Neural-network predictions for possibly hypothetical materials (not calculations).

Be2TeS (I-42d), Co on Be's site; ML-r²SCAN with HSE06 band edges (remark: further charges may be stable); ε(1-/0) − Ev 2.16 eV
MgSrSeS (R3m), Se vacancy; ML-HSE06 hybrid DFT (remark: further charges may be stable); ε(1-/0) − Ev 3.45 eV
Al2Ag2SeS3 (No. 5), substitutional Si impurity at the Al site; ML-r²SCAN with HSE06 band edges (remark: further charges may be stable); ε(1-/0) − Ev 2.63 eV
ZnBaAsF (No. 129), substitutional Sn impurity at the As site; ML-r²SCAN with HSE06 band edges (remark: further charges may be stable); ε(1-/0) − Ev 0.59 eV
CaPtP2O8 (No. 147), vacant O site; ML-HSE06 hybrid DFT (remark: further charges may be stable); ε(1-/0) − Ev 3.25 eV
Bi2Al4O9 (Pbam), N on O's site; ML-HSE06 hybrid DFT (remark: further charges may be stable); ε(1-/0) − Ev 1.69 eV
Gd10S19 (No. 86), vacant S site; ML-HSE06 hybrid DFT (remark: further charges may be stable); ε(1-/0) − Ev 1.25 eV
defect-spinel aluminum sulfide, substitutional Si impurity at the Al site; ML-r²SCAN with HSE06 band edges (remark: further charges may be stable); ε(1-/0) − Ev 2.34 eV